Approximate values from a learned model for real and hypothetical materials (not simulated directly)

1. trigonal ThAlC$_{2}$S$_{6}$ [P$\bar{3}$1c, No. 163]: ML-HSE06+D3 total magnetic moment per atom 0.000 μB/atom
2. rhombohedral Ru$_{12}$GaO$_{26}$ [R$\bar{3}$, No. 148]: ML-r2SCAN meta-GGA total magnetic moment per atom 0.002 μB/atom